Estimated by a model fitted to DFT

Q: What does ML-estimated HSE06 give for the La_Hf–Sn_Hf complex in ferroelectric orthorhombic hafnium dioxide?
A: The E_b (La_Hf[−1] + Sn_Hf[−2] → (La_Hf-Sn_Hf)[−3], positive if bound) is -0.05 eV.

Task: estimate the ML-predicted HSE06 result for the B_Si–O_Si complex in 4H-silicon carbide.
Answer: E_b (B_Si[−1] + O_Si[+1] → (B_Si-O_Si)[0], positive if bound) 0.98 eV